Formula & Space group & System & Method & Remark & Result \\
\hline
sodalite-type C4A3 & - & silicon incorporated on the aluminum sublattice & ML-r²SCAN with HSE06 band edges & further charges may be stable & transition level above valence band (+1/0) 5.50 eV \\
calcium titanium oxide CaTi2O4 & P222 & - & ML-r²SCAN+U & - & electron effective mass 3.3 m_e \\